ML-r2SCAN with HSE06 band edges gives a Gd-for-C substitution in C7H4Cu2N6 (space group P2_12_12_1, no. 19) (in the growth environment that most promotes this defect) (remark: further charges may be stable) a formation energy with Fermi level in mid gap of 4.14 eV.
an ML model of the study of a defect (r2SCAN, against HSE06's band edges) gives interstitial Ag in In3GaO6 (space group Ia-3) (remark: further charges may be stable) a defect's formation energy in mid-gap, under the growth that favours it of 2.71 eV.
ML-r2SCAN with HSE06 band edges gives a Pd-for-Sc substitution in ScAuSn (space group F-43m, no. 216) (in the growth environment that most promotes this defect) (remark: further charges may be stable) a formation energy with Fermi level in mid gap of 1.34 eV.
ML-r2SCAN with HSE06 band edges gives an Al-for-Hf substitution in Hf2ON2 (space group P1, no. 1) (in the growth environment that most promotes this defect) (remark: further charges may be stable) a formation energy with Fermi level in mid gap of 2.34 eV.
an ML model of the study of a defect (r2SCAN, against HSE06's band edges) predicts that F at an interstitial site in ordered Cd0.25Zn0.75Se (space group P-43m, no. 215) (remark: further charges may be stable) has a defect's formation energy in mid-gap, under the growth that favours it of 0.82 eV.
ML-r2SCAN with HSE06 band edges predicts that V on Zn's site in Mg2Zn6Cd3HgSe12 (space group P1) (in the growth that favours it most) (remark: further charges may be stable) has a formation energy with Fermi level in mid gap of 0.90 eV.
ML-r2SCAN+rVV10 with HSE06 band edges predicts that a Si-for-Al substitution in Al2Te2Se (space group R-3m, no. 166) (in the growth environment that most promotes this defect) (remark: further charges may be stable) has a formation energy with Fermi level in mid gap of 0.71 eV.
ML-r2SCAN with HSE06 band edges predicts that an Al-for-Mg substitution in BiMgVO5 (space group P2_1/c, no. 14) (in the growth environment that most promotes this defect) (remark: further charges may be stable) has a formation energy with Fermi level in mid gap of -0.27 eV.
ML-r2SCAN with HSE06 band edges predicts that a vacant O site in Ba2Mg(LaO3)2 (space group R-3m, no. 166) (in the growth environment that most promotes this defect) (remark: further charges may be stable) has a formation energy with Fermi level in mid gap of -1.33 eV.
ML-r2SCAN+rVV10 with HSE06 band edges gives a Cl-for-S substitution in AgBiP2S6 (space group P-1, no. 2) (in the growth environment that most promotes this defect) (remark: further charges may be stable) a formation energy with Fermi level in mid gap of 0.49 eV.
ML-r2SCAN with HSE06 band edges predicts that a Ba-on-Mg antisite defect in BaMg3(CO3)4 (space group R32, no. 155) (in the growth environment that most promotes this defect) (remark: further charges may be stable) has a formation energy with Fermi level in mid gap of 2.56 eV.
an ML model of the study of a defect (r2SCAN+rVV10, against HSE06's band edges) predicts that Cu at an interstitial site in Ho2CF2 (space group P-3m1, no. 164) (remark: further charges may be stable) has a defect's formation energy in mid-gap, under the growth that favours it of 2.27 eV.
an ML model of the study of a defect (r2SCAN+rVV10, against HSE06's band edges) gives B at an interstitial site in ordered In0.875Al0.125Sb (space group F-43m, no. 216) (remark: further charges may be stable) a defect's formation energy in mid-gap, under the growth that favours it of 4.05 eV.
ML-r2SCAN with HSE06 band edges predicts that a native Al interstitial in ordered Ga0.5Al0.5As (space group R3m, no. 160) (in the growth environment that most promotes this defect) (remark: further charges may be stable) has a formation energy with Fermi level in mid gap of 3.41 eV.
ML-r2SCAN with HSE06 band edges predicts that Cu at an interstitial site in Tl2CdSnSe2S2 (space group Fmm2, no. 42) (in the growth environment that most promotes this defect) (remark: further charges may be stable) has a formation energy with Fermi level in mid gap of 0.67 eV.
ML-r2SCAN with HSE06 band edges predicts that a N-for-S substitution in HgBeS2 (space group P-4m2, no. 115) (in the growth environment that most promotes this defect) (remark: further charges may be stable) has a formation energy with Fermi level in mid gap of 3.00 eV.
ML-r2SCAN+rVV10 with HSE06 band edges gives a Sb-for-Te substitution in BaTe (space group P6_3/mmc, no. 194) (in the growth environment that most promotes this defect) (remark: further charges may be stable) a formation energy with Fermi level in mid gap of 0.78 eV.
ML-r2SCAN with HSE06 band edges predicts that S on Te's site in Ca2Be4Te3S3 (space group P-1) (in the growth that favours it most) (remark: further charges may be stable) has a formation energy with Fermi level in mid gap of 0.22 eV.
ML-r2SCAN with HSE06 band edges gives a Li-for-Be substitution in CdBeS2 (space group Pmc2_1, no. 26) (in the growth environment that most promotes this defect) (remark: further charges may be stable) a formation energy with Fermi level in mid gap of -0.17 eV.
ML-r2SCAN+rVV10 with HSE06 band edges gives Y vacancy in YIn2GaS6 (space group C2/c) (in the growth that favours it most) (remark: further charges may be stable) a formation energy with Fermi level in mid gap of 1.97 eV.
an ML model of the study of a defect (r2SCAN+rVV10, against HSE06's band edges, with one trapped carrier's self-interaction removed) gives a vacant Ga site in GaPaV2O8 (space group Cmmm, no. 65) (remark: further charges may be stable) a defect's formation energy in mid-gap, under the growth that favours it of 1.61 eV.
ML-r2SCAN+rVV10 with HSE06 band edges predicts that a vacant Cd site in CdIn4Sb4S (space group R3m, no. 160) (in the growth environment that most promotes this defect) (remark: further charges may be stable) has a formation energy with Fermi level in mid gap of 1.23 eV.
an ML model of the study of a defect (r2SCAN+rVV10, against HSE06's band edges) predicts that a vacant S site in As3LaS6 (space group P2_1/m, no. 11) (remark: further charges may be stable) has a defect's formation energy in mid-gap, under the growth that favours it of 0.75 eV.
ML-r2SCAN with HSE06 band edges gives a native Te interstitial in Mg3TeO6 (space group R-3, no. 148) (in the growth environment that most promotes this defect) (remark: further charges may be stable) a formation energy with Fermi level in mid gap of 6.42 eV.